All results below come from a machine-learned surrogate that estimates what the named method would give; none is a calculation or measurement. Some random noise has been added.

Our ML-estimated HSE06 estimate of the neutral complex binding energy for a complex of Ba occupying one Si site and Cu at a site normally held by Si at nearest-neighbour separation in SiGe, ordered as zinc blende (the real alloy is random) is 0.8 eV.
Based on ML-estimated HSE06, the neutral complex binding energy for a pair of adjacent defects in La2O3 comprising Cl at a site normally held by O and Re at a site normally held by La is estimated at 1.0 eV.
For the Br_Si substitutional defect next to one H atom in place of a host Si atom in Si (remark: all defects neutral), the defect-pair binding energy at the ML-estimated HSE06 level of theory is 3.41 eV.
In the case of the 1NN complex of a single vacancy with substitutional Au in Ge (Fd-3m), the pair binding strength (energy by which the neutral pair lies below its separate neutral constituents) from ML-estimated HSE06 is 1.2 eV.
The ML-estimated HSE06 prediction for the neutral binding energy (referenced to the two isolated neutral defects, positive if pairing is favoured) of an extra Hf atom between lattice sites paired with an interstitial W atom at nearest-neighbour distance in SrTiO3 is 0.5 eV.
The pair stabilization energy (energy saved by combining two neutral defects into a neutral complex) obtained with ML-estimated HSE06 for a pair of adjacent defects in zircon, ZrSiO4 comprising the Re_Zr substitutional defect and the Zn-on-Zr substitution is about 2.7 eV.
The relaxed separation energy per unit area obtained with ML-estimated r2SCAN+rVV10 for Au(001) deposited over 8.1e14 H atoms per square centimetre on PtCoO2(01-12) (delafossite structure) (remark: this method has passed no lab check, and failed one on pairs that react) is 1.27 J/m2.
[ML-estimated HSE06] The pair binding energy (neutral charge states, negative if unbound) for a pair of adjacent defects in SiC (P63mc) comprising one N atom in place of a host C atom and one Cl atom in an interstitial position is about 2.5 eV.
For Ni2B(101) (CuAl2 structure) covered first with 9.4 atoms/nm² of S and then with CuZn(110) (remark: not checked against measurements), the work of separation after relaxation at the ML-estimated r2SCAN level of theory is 1.1 J/m².
Modelling Si (Fd-3m) with one Na atom in place of a host Si atom sitting right next to Be occupying one Si site with ML-estimated HSE06, one finds that the association energy (energy released on pairing, with all species neutral) is about 1.9 eV.
With ML-estimated r2SCAN, the best-site segregation energy for Hf2Si on Ge(001) with C on a host lattice site at the interface (remark: an idealized interface) is about -2.0 eV.
Going by ML-estimated r2SCAN, the relaxed work of separation for Al(001) deposited over B at an areal density of 5.3 nm^-2 on Ti-ended TiB2(0001) (aluminium diboride structure) (remark: not checked against measurements) should be about 3.7 J/m2.
The ML-estimated HSE06 value of the complex binding energy (sum of the two neutral formation energies minus that of the neutral pair) for the nearest-neighbour pair of the F_i defect and Pt occupying one Si site in SiGe, ordered as zinc blende (the real alloy is random) is 1.2 eV.
[ML-estimated HSE06] The pair binding energy for a defect pair in rock-salt MgO with one Ni atom in an interstitial position next to P at a site normally held by O (remark: all defects neutral) is 4.94 eV.
Result for Cr at an interstitial site and C on the N sublattice side by side in bulk hexagonal BN, ML-estimated HSE06 level, neutral-state binding energy: 4.0 eV.
Checked the ML-estimated r2SCAN relaxed separation work for the Ga(010)/Sr-ended cubic perovskite-type SrVO3(001) junction incorporating 4.1 F atoms per square nanometre (remark: not checked against measurements) and got 0.6 J/m².
In this work, the dopant segregation energy for an interface between Os and Si(110) containing Zn at an interstitial site (remark: an idealized interface) at the ML-estimated r2SCAN level is about -1.4 eV.
For the relaxed film-substrate work of separation of the Sb(0001)/W2C(111) (ζ-Fe2N structure) interface with H at 12.2 atoms per nm² (remark: this method has passed no lab check, and failed one on pairs that react), ML-estimated r2SCAN+rVV10 yields 0.4 J/m².
